## Sc5AsS5 (space group C2/m)
ML-r2SCAN+rVV10 results
crystal density: 3.52 g/cc

## HfNi5Ca4 (space group P4/mmm)
ML-r²SCAN results
crystal density: 5.37 g/cc

## Co2Al3 (space group P-3m1)
ML-r²SCAN results
crystal density: 4.97 g/cc

## Pt3Bi2S2 (space group I213)
ML-r2SCANh results
crystal density: 11.6 g/cc

## Rb2SiSe3 (space group C2/m)
ML-r2SCAN+rVV10 results
crystal density: 3.64 g/cc

## Ba3ScVO8 (space group R3m)
ML-r²SCAN results
crystal density: 5.10 g/cc

## C15H18Cl2S2 (space group C2/c)
ML-r2SCAN+rVV10 results
crystal density: 1.46 g/cc

## Ag2MnSi (space group Fmmm)
ML-r²SCAN results
crystal density: 7.78 g/cc

## Sr2Ta2O7 (strontium pyrotantalate) (space group Cmcm)
ML-r²SCAN results
crystal density: 7.08 g/cc

## Rb4Ra2Ga2Sn4O15 (space group P-1)
ML-r²SCAN results
crystal density: 5.92 g/cc

## LaPt4Ag6 (space group P-6m2)
ML-r²SCAN results
crystal density: 12.9 g/cc

## In7Co4Si21Ni3 (space group I-42d)
ML-r2SCAN+rVV10 results
crystal density: 5.23 g/cc